According to ML-r2SCAN+rVV10, a dilute Sc solute in Bi [C2/m] has a solution energy E_sol (elemental solute reference) of -0.6 eV. At the ML-r2SCAN level, the (201) surface of orthorhombic HgCdYCsTe₄ [Cmm2] shows an ionisation energy of 4.8 eV.